Fe3Au12Zn (P4/mmm); ML-r2SCAN; V/N: 16.4 Å³/atom
Ca3Ge2B6O16 (No. 2); ML-r2SCAN; intensity of the strongest IR band: 3746 km/mol
Pd2CuPTe4 (I-4); ML-r2SCAN+rVV10; D(E_F): 0.473 per eV per atom
Sb3PSe6 (No. 11); ML-r2SCAN+rVV10 shifted to the HSE06 gap; photon energy at which the direct absorption coefficient reaches 10 μm⁻¹: 1.36 eV